# Approximate values from a learned model for possibly hypothetical materials (not calculations)

Compound & Space group & System & Theory & Remark & Result \\
\hline
Ce5In3O & I4/mcm & (110) surface & ML-DFT (r2SCAN) & - & workfunction 3.2 eV \\
AlP$_{0.125}$As$_{0.875}$/Ga$_{0.5}$Al$_{0.5}$P heterostructure on a (001) Si$_{0.25}$Ge$_{0.75}$ substrate & - & - & ML-HSE06+SOC & this method failed a lab check & conduction-band edge of Al$_{0.5}$Ga$_{0.5}$P above that of AlAs$_{0.875}$P$_{0.125}$ -0.1 eV \\